These calculated values have been blurred a little, so none is exact

According to approximate HSE06, the Cl-on-C substitution and a single Sc atom replacing Si on neighbouring sites in 4H-SiC has a thermodynamic +2/+1 level above the valence band of 2.17 eV.

According to approximate HSE06, C substituting for As paired with the As-on-Ga substitution at nearest-neighbour distance in zinc-blende GaAs (F-43m) has a pair binding energy (As_Ga(0) + C_As(-1) → As_Ga–C_As(-1)) of -0.27 eV.

At the approximate r2SCAN level, Pd in interstitial configuration in charge state +2 in BN (zinc-blende, unpaired electrons: 2) (remark: If the spin changes on the way, to 0 unpaired electrons, the barrier in r2SCAN could be as low as 2.29 eV; In HSE06 the form with 0 unpaired electrons is 0.10 eV lower, and its own barrier is 2.36 eV) shows a migration energy (in all three dimensions) of 2.79 eV.

At the approximate HSE06 level, Ni(Mg) diffusing via V(Mg) carrying total charge -2 in rock-salt MgO (unpaired electrons: 2) shows a kinetic barrier to long-range diffusion (in all three dimensions) of 1.51 eV.

At the approximate HSE06 level, B on Si's site next to N on O's site in α-quartz SiO2 shows a binding energy associated with B_Si(-1) + N_O(-1) → B_Si–N_O(-2) of -1.45 eV.

At the approximate HSE06 level, substitutional In on the Ga site adjacent to one Ge atom in place of a host Ga atom in wurtzite GaN shows a complex binding energy with E_F at the conduction band's bottom of -0.45 eV.

At the approximate r2SCAN level, vacancy-assisted Ti on Ta sites (with V_Ta) in TaC (rock-salt) (remark: The lowest form has the vacancy as far from the guest as the definition allows, so they may repel, and be kept together only by the definition) shows an activation energy for migration (in all three dimensions) of 5.63 eV.

At the approximate r2SCAN level, Ag-site In with an adjacent Ag vacancy in Ag (Fm-3m) (fcc) shows a migration barrier (in all three dimensions) of 0.37 eV.

At the approximate HSE06 level, substitutional Al on the Hf sublattice paired with a N_O substitution in monoclinic HfO2 (remark: the host may rearrange around N_O(+3)) shows a binding energy for Al_Hf(-1) + N_O(+3) → Al_Hf–N_O(+2) of 3.23 eV.

According to approximate r2SCAN, interstitially diffusing Br with charge -1 in quartz-type GeO2 has a migration barrier (along [0 0 1]) of 0.68 eV.

At the approximate HSE06 level, C at a site normally held by Al and substitutional F on the O site on neighbouring sites in α-Al2O3 (remark: C_Al–F_O can rearrange into a lower defect) shows a binding energy (positive if they attract) (C_Al(+1) + F_O(+1) → C_Al–F_O(+2)) of 0.31 eV.

At the approximate HSE06 level, a Be_Ga substitution next to a hydrogen interstitial in monoclinic Ga2O3 shows a +1/0 charge-state transition energy above the VBM of 0.79 eV.

At the approximate HSE06 level, a complex of a Ga atom occupying an In site and a Mo atom occupying an In site in bixbyite In2O3 (Ia-3) shows a position of the +2/+1 level above the VBM of 2.32 eV.

According to approximate HSE06, F on O's site next to Nb on Zr's site in monoclinic ZrO2 (P21/c) has a ε(+2/+1) − E_V of 4.19 eV.

At the approximate HSE06 level, the interstitial Ga atom in charge state +1 in orthorhombic YF3 shows a long-range migration barrier (along [0 1 0]) of 0.53 eV.

According to approximate HSE06, a platinum atom occupying a silicon site in diamond cubic Si (Fd-3m) has an energy of the 0/-1 transition below the conduction band bottom of 0.65 eV.